Task: estimate the ML-HSE06+SOC result for the Sn₀.₀₆₂₅Si₀.₉₃₇₅–Si₀.₆₈₇₅Ge₀.₂₈₁₂₅Sn₀.₀₃₁₂₅ heterointerface, (001) orientation, at the in-plane lattice constant of Si₀.₂₅Ge₀.₇₅ (remark: this method failed a lab check).
Answer: electron barrier from Si₀.₉₃₇₅Sn₀.₀₆₂₅ into Si₀.₆₈₇₅Ge₀.₂₈₁₂₅Sn₀.₀₃₁₂₅ 0.17 eV

Task: estimate the ML-HSE06+SOC result for the GaSb₀.₄₃₇₅As₀.₅₆₂₅–In₀.₅₆₂₅Ga₀.₄₃₇₅As₀.₈₇₅P₀.₁₂₅ heterointerface, (001) orientation, at the in-plane lattice constant of InP (remark: this method failed a lab check).
Answer: electron barrier from GaAs₀.₅₆₂₅Sb₀.₄₃₇₅ into In₀.₅₆₂₅Ga₀.₄₃₇₅As₀.₈₇₅P₀.₁₂₅ -0.37 eV

Task: estimate the ML-HSE06+SOC result for the ZnO–Mg₀.₁₈₇₅Cd₀.₂₅Zn₀.₅₆₂₅O heterointerface, (0001) orientation, at the in-plane lattice constant of Mg₀.₁₈₇₅Zn₀.₈₁₂₅O (remark: this method failed a lab check).
Answer: electron barrier from ZnO into Mg₀.₁₈₇₅Cd₀.₂₅Zn₀.₅₆₂₅O -0.32 eV

Q: What does ML-HSE06+SOC give for In0.4375Ga0.5625As0.375Sb0.625/GaP0.5Sb0.5 on In0.5Al0.5As(001) (remark: this method failed a lab check)?
A: The electron barrier from In₀.₄₃₇₅Ga₀.₅₆₂₅As₀.₃₇₅Sb₀.₆₂₅ into GaP₀.₅Sb₀.₅ is 0.36 eV.